Approximate values from a learned model for known or invented materials (not calculations)

Cu3Au(111) on CaZrO3(001) (orthorhombic perovskite structure) by ML-r2SCAN+rVV10 (remark: this method failed a lab check) → separation work 1.05 J m⁻²
C-terminated W2C (110)–TiAl (101) interface by ML-r2SCAN+rVV10 (remark: this method failed a lab check) → separation work 3.80 J m⁻²
LiYF4 (112)–Ca (111) interface by ML-r2SCAN+rVV10 (remark: this method failed a lab check) → separation work 0.62 J m⁻²
MoSi2 (110)–Mg (0001) interface by ML-r2SCAN+rVV10 (remark: this method failed a lab check) → separation work 2.03 J m⁻²
Bi(0001) on Sr-ended SrZrO3(010) (orthorhombic perovskite structure) by ML-r2SCAN+rVV10 (remark: this method failed a lab check) → separation work 0.35 J m⁻²
Au(111) on Sr2TiO4(001) (K2NiF4 structure) by ML-r2SCAN+rVV10 (remark: this method failed a lab check) → separation work 0.82 J m⁻²
Pb(001) on GaPO4(01−12) (berlinite structure) by ML-r2SCAN+rVV10 (remark: this method failed a lab check) → separation work 0.46 J m⁻²
rutile-type GeO2 (110)–Al (111) interface by ML-r2SCAN+rVV10 (remark: this method failed a lab check) → separation work 1.56 J m⁻²